Estimates, from a fitted model

ML-estimated refractive index
Li$_{4}$O$_{13}$P$_{2}$Pr$_{3}$Rh 1.88
P2$_{1}$3 Co$_{2}$Cs$_{2}$O$_{12}$S$_{3}$ 1.60
F3H4NNi 1.49
SiO1.8S0.2 1.56
Li0.6Na0.4Br 1.70
Pm-3m CoH4S3Br 2.09
Rb2Ca2Mo3O12 1.69
K$_{2}$O$_{8}$SrW$_{2}$ 1.71